Task: estimate the ML-r2SCAN result for La3PO3 (space group C2/m).
Answer: highest longitudinal phonon frequency at gamma 535 cm-1

Q: What does ML-r2SCAN give for BaRu2H6 (space group Fd-3m)?
A: The highest longitudinal phonon frequency at gamma is 1736 cm-1.

Q: What does ML-r2SCAN give for Cs2GeTeN3 (space group Pnma)?
A: The highest longitudinal phonon frequency at gamma is 1205 cm-1.

Q: What does ML-r²SCAN+rVV10 give for CdHg3As2I2 (space group C2/m)?
A: The highest longitudinal phonon frequency at gamma is 249 cm-1.

Task: estimate the ML-r²SCAN+U result for Gd2TaO5 (space group P21/c).
Answer: highest longitudinal phonon frequency at gamma 766 cm-1

Task: estimate the ML-r²SCAN+rVV10 result for ordered Ba0.25Ca0.75S (space group Pm-3m).
Answer: highest longitudinal phonon frequency at gamma 318 cm-1

Task: estimate the ML-r²SCAN+rVV10 result for Ba2La2O2Te3 (space group C2/m).
Answer: highest longitudinal phonon frequency at gamma 484 cm-1

Task: estimate the ML-r2SCAN result for LaY2TiAgO7 (space group R-3m).
Answer: highest longitudinal phonon frequency at gamma 757 cm-1

Task: estimate the ML-r2SCAN result for K2Zr(NH2)6 (space group R-3c).
Answer: highest longitudinal phonon frequency at gamma 3563 cm-1

Task: estimate the ML-r2SCAN result for Ca3Cu6Mo3O20 (space group Fmm2).
Answer: highest longitudinal phonon frequency at gamma 911 cm-1

Task: estimate the ML-r2SCAN result for Mg2InAsO6 (space group R3).
Answer: highest longitudinal phonon frequency at gamma 742 cm-1

Q: What does ML-r²SCAN+U give for BaMo(BO3)2 (space group P-1)?
A: The highest longitudinal phonon frequency at gamma is 1413 cm-1.

Q: What does ML-r2SCAN give for Na8SnO6 (space group R-3)?
A: The highest longitudinal phonon frequency at gamma is 558 cm-1.

Q: What does ML-r2SCAN give for SrBeCl4 (space group P21/c)?
A: The highest longitudinal phonon frequency at gamma is 640 cm-1.

Task: estimate the ML-r²SCAN+rVV10 result for KGd2CuS4 (space group Cmcm).
Answer: highest longitudinal phonon frequency at gamma 329 cm-1

Q: What does ML-r²SCAN+rVV10 give for FrNa2TaSe4 (space group I-42m)?
A: The highest longitudinal phonon frequency at gamma is 297 cm-1.

Q: What does ML-r²SCAN+U give for CaCoAl4O8 (space group F-43m)?
A: The highest longitudinal phonon frequency at gamma is 799 cm-1.

Task: estimate the ML-r2SCAN result for Al19Ga5As9P9N6 (space group P-1).
Answer: highest longitudinal phonon frequency at gamma 712 cm-1

Task: estimate the ML-r²SCAN+rVV10 result for C6Cl12N6Te10Cd (space group P21/c).
Answer: highest longitudinal phonon frequency at gamma 1973 cm-1

Task: estimate the ML-r2SCAN result for Rb2Hf3SF12 (space group P-62m).
Answer: highest longitudinal phonon frequency at gamma 589 cm-1

Task: estimate the ML-r2SCAN result for Rb3BiO4 (space group P2/c).
Answer: highest longitudinal phonon frequency at gamma 568 cm-1

Q: What does ML-r2SCAN give for NaHoS2 (space group R-3m)?
A: The highest longitudinal phonon frequency at gamma is 314 cm-1.

Task: estimate the ML-r²SCAN+rVV10 result for Sr2Bi2O2Te3 (space group C2/m).
Answer: highest longitudinal phonon frequency at gamma 542 cm-1

Q: What does ML-r2SCAN give for ZnTeO4 (space group F-43m)?
A: The highest longitudinal phonon frequency at gamma is 900 cm-1.